Compound	Symmetry	Theory	Formation energy per atom [eV/atom]
RuZr4O8	P63/mmc	ML-r2SCAN meta-GGA	-3.01
Ba3MoN4	Pbca	ML-r2SCAN meta-GGA	-1.07